Machine-learning estimates, not calculations

NaYS2(0001) with a Cu2CdSiSe4(010) overlayer by estimated r2SCAN+rVV10 → work of interfacial separation 0.39 J m-2
BiOI(001) with a PdSe2(001) overlayer by estimated r2SCAN+rVV10 → work of interfacial separation 0.32 J m-2